Estimated by a model fitted to DFT

1. rutile GeO2 [P42/mnm], Al_Ge-Sn_Ge complex: ML-HSE06 defect-pair binding energy for Al_Ge(0) + Sn_Ge(0) → Al_Ge–Sn_Ge(0) 0.05 eV
2. wurtzite ZnO, substitutional Ge on the Zn sublattice diffusing with a Zn vacancy with charge 0: ML-HSE06 migration energy 1.78 eV